Estimates for ideal, clean interfaces

Formula & Method & Remark & Result \\
\hline
Fm-3m Al(100) on I4/mcm Ta2B(101) & estimated r2SCAN+rVV10 & - & work per unit area to separate the interface into two free surfaces 4.12 J m-2 \\
C2/c LaNbO4(010) on P42/mmc PtS(112) & estimated r2SCAN+rVV10 & - & work per unit area to separate the interface into two free surfaces 0.93 J m-2 \\
TiW (110) [bcc (110)] on a MgCl$_2$ (0001) substrate & estimated r2SCAN+rVV10 & this method failed a lab check: work of separation & work per unit area to separate the interface into two free surfaces 0.26 J m-2 \\
Y(0001) on N-ended TaN(0001) (tungsten carbide structure) & estimated r2SCAN+rVV10 & this method has passed no lab check, and failed one on pairs that react & reversible work per unit area to separate the interface into two free surfaces 6.45 J m-2 \\
In (101) on a Be (0001) substrate & estimated r2SCAN+rVV10 & - & work per unit area to separate the interface into two free surfaces 1.37 J m-2 \\
TbZn (100) on a K$_2$PtS$_2$ (001) substrate & estimated r2SCAN+rVV10 & this method failed a lab check: work of separation & work per unit area to separate the interface into two free surfaces 1.17 J m-2 \\
TiSi$_2$ (021) [Cmcm] on a PrCd (110) substrate & estimated r2SCAN+rVV10 & - & work per unit area to separate the interface into two free surfaces 2.32 J m-2 \\
Be (0001)/Re-terminated ReB$_2$ (0001) interface & estimated r2SCAN+rVV10 & this method has passed no lab check, and failed one on pairs that react & reversible work per unit area to separate the interface into two free surfaces 4.99 J m-2 \\
Co$_2$MnSi (111) on a ScAl$_3$ (111) substrate & estimated r2SCAN+rVV10 & - & work per unit area to separate the interface into two free surfaces 3.73 J m-2 \\
Cmcm TiSi2(001) on Fm-3m LiBr(100) & estimated r2SCAN+rVV10 & this method failed a lab check: work of separation & work per unit area to separate the interface into two free surfaces 0.29 J m-2 \\
NiO (100) on a CdSnAs$_2$ (110) substrate & estimated r2SCAN+rVV10 & - & work per unit area to separate the interface into two free surfaces 0.68 J m-2 \\
Fd-3m MgIn2S4(100) on I41/a CaWO4(001) & estimated r2SCAN+rVV10 & - & work per unit area to separate the interface into two free surfaces 0.63 J m-2 \\